Calculated results with some random noise added

approximate DFT-HSE06 predicts that the Sn_{In}–F_{O} complex in InGaZnO4 [No. 10] (an ordered alloy) has a binding energy Eb (F_{O}^+1 + Sn_{In}^+1 → (F_{O}–Sn_{In})^+2, energy released on pairing) of -0.53 eV.